Estimates for ideal, clean interfaces

Fm-3m Al(100) on P63mc MgTe(10-10) / surrogate r2SCAN+rVV10 (remark: this method failed a lab check: work of separation) / interfacial work of separation 0.53 J m-2
fcc Co(111) on a Ca₂AsI(0001) substrate / surrogate r2SCAN+rVV10 (remark: this method failed a lab check: work of separation) / interfacial work of separation 0.47 J m-2